Learned estimates of DFT results for materials that may not exist (not simulated directly).

Sn2Al3RhHf3 (No. 189); ML-DFT-r2SCAN; solar absorptance at zero transmittance 46.7 %
Pt2SrSi (No. 166); ML-DFT-r2SCAN; solar absorptance at zero transmittance 37.5 %
Ni4Ti (No. 74); ML-DFT-r2SCAN; solar absorptance at zero transmittance 35.0 %
Zn3CaB2 (No. 191); ML-DFT-r2SCAN; solar absorptance at zero transmittance 40.6 %